Estimated by a model fitted to DFT

{"formula": "α-aluminum(III) oxide", "sg": "R-3c, #167", "case": "Ta_{Al}–Ti_{Al}", "xc": "ML-DFT-HSE06", "remark": "shallow levels aren't counted", "transition level above valence band (0/-1) [eV]": 6.44}
{"formula": "diamond cubic Si", "sg": "Fd-3m", "case": "Pt on Si's site next to interstitial vanadium (V, which isn't a vacancy)", "xc": "surrogate DFT-HSE06", "remark": "shallow levels aren't counted", "transition level above valence band (+2/+1) [eV]": 0.04}
{"formula": "monoclinic HfO2", "sg": "P21/c", "case": "Be on Hf's site next to interstitial Li", "xc": "ML-predicted DFT-HSE06", "remark": "shallow levels aren't counted", "transition level above valence band (+1/-1) [eV]": 1.14}
{"formula": "aluminium nitride", "case": "Nb_{Al}–Sr_{Al}", "xc": "ML-predicted DFT-HSE06", "remark": "shallow levels aren't counted", "transition level above valence band (+2/+1) [eV]": 0.37}